Rough figures, taken from calculations and perturbed at random.

For Ti_{Ga}-V_{O} in β-gallium oxide (C2/m, #12), the metastable ε(2+/+) − Ev at the approximate HSE06 level of theory is 2.6 eV.
The approximate HSE06 result for the solute partitioning energy from silicon into Si0.5Ge0.5 of the Si0.5Ge0.5/Si(001) heterojunction with Sn on an interfacial Ge or Si site (1.69×10¹⁴ per cm²) (remark: the alloy is an ordered stand-in) is about -0.10 eV.
Within the approximate r²SCAN with hybrid band edges approximation, the valence band offset (hole barrier) for the GaAs–a-Nb2O5 interface (remark: a learned potential made the glass; this method failed its lab check) takes the value 3.23 eV.
Applied to RuGa2(111) on top of Ba3V2O8(01-12), approximate r²SCAN+rVV10 with HSE06 band edges gives the VBO (RuGa2 relative to Ba3V2O8) as 4.70 eV.
For Li on Ga's site next to interstitial F in wurtzite GaN (P63mc) (remark: Li_Ga–F_i(+1) can rearrange into a lower defect; Li_Ga–F_i can rearrange into a lower defect; F_i can rearrange into a lower defect), the approximate HSE06 Eb (Fermi level at the valence band maximum, positive means attraction) is 2.08 eV.
For MgS0.0625Se0.9375/Hg0.25Cd0.75S on MgS0.0625Se0.9375(001), the approximate HSE06 + spin-orbit coupling VBO (MgS0.0625Se0.9375 relative to Hg0.25Cd0.75S) is about -0.18 eV.
For reference, the approximate r²SCAN (VASP, on a learned potential's structure, cutoff ev: 450, mesh ang: 32) segregation energy per defect for the Σ5(310) symmetric tilt grain boundary in Ir with Cl on the large-volume substitutional site is about -2.42 eV.
Modelling Sn incorporated on Ge or Si sites at the boundary between the Ge layer and the underlying Si(001) (1.69×10¹⁴ per cm²) with approximate HSE06, one finds that the segregation energy from bulk Si is -0.05 eV.
The predicted dopant energy in bulk Ge relative to bulk Si0.25Ge0.75 for C_Ge or C_Si at the Ge/Si0.25Ge0.75(001) heterointerface (1.59×10¹⁴ per cm²) (remark: the alloy is an ordered stand-in), using approximate r2SCAN, is 0.2 eV.
Approximate HSE06 | Sb_{Si}-Ni_{i} in diamond cubic silicon (Fd-3m, #227) | Eb (neutral pair from neutral constituents, positive means attraction) | -0.53 eV
[approximate r2SCAN] The migration barrier in all three dimensions for diffusion of interstitial Br in alumina (Al2O3) (R-3c, #167, corundum, singly positive) is about 1.50 eV.
As for C on O's site next to interstitial H in α-quartz SiO2 (P3221), the Ec − ε(0/−) with approximate HSE06 comes out at about 2.31 eV.
In the case of In_{Si}-Pt_{Si} in diamond cubic silicon (Fd-3m, #227), the Eb (neutral pair from neutral constituents, positive means attraction) from approximate HSE06 is 1.2 eV.
